Q: What does ML-r2SCAN+U give for Sr$_2$VFe$_2$O$_9$ (P$\bar{1}$) (at 300 K)?
A: The isotopically pure lattice thermal conductivity is 1.96 W m⁻¹ K⁻¹.

Task: estimate the ML-DFT (r2SCAN) result for NaSrGaO$_3$ (Cc) (temperature: 300).
Answer: average LTC at 300 K excluding isotope scattering, from r2SCAN Boltzmann transport calculations 2.63 W m⁻¹ K⁻¹

Q: What does ML-DFT (r2SCAN) give for Sr$_3$CuBiO$_6$ (R$\bar{3}$c) (at 300 K)?
A: The isotopically pure lattice thermal conductivity is 1.95 W m⁻¹ K⁻¹.

Task: estimate the ML-DFT (r2SCAN) result for Na2AlGe3O8(OH) (P-1) (at 300 K).
Answer: isotopically pure lattice thermal conductivity 2.26 W m⁻¹ K⁻¹